cubic Ba₂MgSeO₆ in Fm3̄m, cubic by ML-r2SCAN → vibrational free energy at 600 K -55 meV atom⁻¹
BaAg2WS4 in I222 by ML-r2SCAN → vibrational free energy at 600 K -195 meV atom⁻¹
triclinic In₂GeSe₅ in P1̄, triclinic by ML-r2SCAN → vibrational free energy at 600 K -199 meV atom⁻¹
monoclinic PaTa₂CuSn₂O₁₂ in Cc, monoclinic by ML-r2SCAN+U → vibrational free energy at 600 K -58 meV atom⁻¹